| Compound | System | Functional | Remark | (0/−1) level relative to the valence band maximum [eV] |
|---|---|---|---|---|
| clinopyroxene CaMgGe2O6 | Al substitutional on Ge (Al_Ge) | ML-HSE06 | further charges may be stable | 1.3 |